# Learned estimates of DFT results

ML-r2SCAN gives K₃BeH₆ (No. 225) a heat of formation of -0.2 eV per atom. ML-r2SCAN gives the interface between FeW and a-Al₂O₃, interfacial oxygen 2 nm⁻² (remark: a learned potential made the glass) a work of separation with slabs frozen at the interface geometry of 2.2 J m-2. ML-r2SCAN gives the interface between crystalline Ru₃Hf and a-SiO₂ (remark: a learned potential made the glass) a work of separation with slabs frozen at the interface geometry of 2.0 J m-2. ML-r2SCAN predicts that the Cu host with Tl solute at T = 450 K has a grain boundary segregation free energy of -0.8 eV. ML-r2SCAN gives Ru₅Ge₃O (No. 193) a G-modulus of 84 GPa. ML-GW (G₀W₀@HSE06) predicts that Hg₂CdTe₂S (No. 44) has a predicted bandgap energy of 0.6 eV. ML-r2SCAN+rVV10 gives amorphous Sb53In33Zn14 oxide (remark: a learned potential made the glass) a density ρ of 6.3 g/cc. ML-r2SCAN predicts that the neutral sodium vacancy (VNa) in weberite Na₂CuGaF₇ (in the sodium-rich limit) has a defect formation enthalpy ΔHf of 4.7 eV. ML-r2SCAN+rVV10 gives non-crystalline Ge₂₉Te₁₅Se₅₆ (remark: a learned potential made the glass) a modulus of elasticity of 16 GPa. ML-r2SCAN gives a (10-2) slab of Fr₂Ba₂O₃ (No. 14) an E_vac − E_VBM of 2.0 eV. ML-r2SCAN, quasi-harmonic to first order gives SrRhCuGe2 (Immm) an αV/3 at 300 K (r2SCAN) of 14 ppm/K. ML-r2SCAN predicts that amorphous SiO2/HfO2 with an oxide layer of 50% In and 50% Pm (remark: a learned potential made the glass; this method failed a lab check; the HfO2 is largely crystalline) has a gate threshold voltage shift of -0.36 V. ML-r2SCAN predicts that DyFe₃BSeS₃ (No. 148) has a heat of formation of -0.8 eV per atom. ML-r2SCAN+rVV10 with HSE06 band edges gives Fm-3m Ag(110) on Cmc21 Tl2S3(010), fit 3 (remark: this method failed a lab check) a barrier height ΦBn of 0.2 eV. ML-r2SCAN+rVV10 gives Ca₂MgZn₃As₄ (No. 132) a G-modulus of 30 GPa. ML-r2SCAN gives SrSi₆SeN₈ (No. 4) a mh* of 2.3 m₀.